Approximate values: calculated results with some random noise added.

Entry for W alloyed with Tc (T = 400 K): approximate DFT (r2SCAN) E$_{seg}$,min = about -0.7 eV.
The value we adopt for the approximate DFT (r2SCAN) E$_{seg}$,min of Ag alloyed with As (T = 400 K) is -0.65 eV.
For W alloyed with Ca (T = 700 K), we find the approximate DFT (r2SCAN) E$_{seg}$,min to be -2.01 eV.
Density functional theory with approximate DFT (r2SCAN) puts the E$_{seg}$,min for Pd alloyed with Bi (T = 700 K) at -0.56 eV.
The approximate DFT (r2SCAN) E$_{seg}$,min for Co alloyed with Ag (T = 900 K) is -1.3 eV.
When Mn in Mo at 800 K is treated with approximate DFT (r2SCAN), the E$_{seg}$,min is about -0.7 eV.
The approximate DFT (r2SCAN) prediction for the E$_{seg}$,min of the Te impurity in HCP Co at T = 550 K is about -0.34 eV.
For the Nb impurity in HCP Co at T = 850 K, the approximate DFT (r2SCAN) E$_{seg}$,min is -0.52 eV.
The approximate DFT (r2SCAN) prediction for the E$_{seg}$,min of Al alloyed with Tl (T = 450 K) is about -1.2 eV.
Applied to Rh alloyed with Co (T = 500 K), approximate DFT (r2SCAN) gives the E$_{seg}$,min as -0.4 eV.
The approximate DFT (r2SCAN) data give the E$_{seg}$,min for Ru alloyed with Cu (T = 700 K) as about -0.33 eV.
System: the La impurity in HCP Co at T = 500 K; functional: approximate DFT (r2SCAN); E$_{seg}$,min: about -1.17 eV.
